Compound, Symmetry, Functional, Lowest Drude plasma frequency [eV]
Sc5GaSi2, I4/mcm, ML-DFT (r2SCAN), 1.62
Co7Ge3, C2/m, ML-DFT (r2SCAN), 4.16
La8Ge3S5, I4/mmm, ML-r2SCAN+rVV10, 2.97
Sc4NiPd2, R-3m, ML-DFT (r2SCAN), 3.48
Co2MnS4, Imma, ML-DFT (r2SCAN), 1.60
Ba3PtSn3, C2/m, ML-DFT (r2SCAN), 1.18
BaIn2Ag2Ga2, R-3m, ML-DFT (r2SCAN), 3.29
NbNi2Ag2Se8S7, Pm, ML-r2SCAN+rVV10, 0.62
Co5TaAl6, P1, ML-DFT (r2SCAN), 1.73
Pa3Pd7P4, C2/m, ML-DFT (r2SCAN), 1.53
BaPd2Au, R-3m, ML-DFT (r2SCAN), 2.17
CaRhSn, P4/nmm, ML-r2SCAN+rVV10, 3.25
Mg6Ag5Ga, Cmmm, ML-DFT (r2SCAN), 6.51
ZrRu4Al, C2/m, ML-DFT (r2SCAN), 2.89
Y14NiAg21Pd7W3, P4/mmm, ML-DFT (r2SCAN), 2.10
BaCu2In2, C2/m, ML-DFT (r2SCAN), 3.86
Y3Cu4Ga2, C2/m, ML-DFT (r2SCAN), 3.35
ScCu4P2, R-3m, ML-DFT (r2SCAN), 3.73
Au4InZn10, R3m, ML-DFT (r2SCAN), 6.12
La2Ni4GaSn3, P-4m2, ML-DFT (r2SCAN), 3.06
Sr6Si15Bi12Au8, I4, ML-DFT (r2SCAN), 1.10
Ba4Sc3Zn6Ir, R-3m, ML-DFT (r2SCAN), 1.92
Ti6Cr12In3C13, P1, ML-DFT (r2SCAN), 0.56
FeCoPt, I4mm, ML-DFT (r2SCAN), 5.96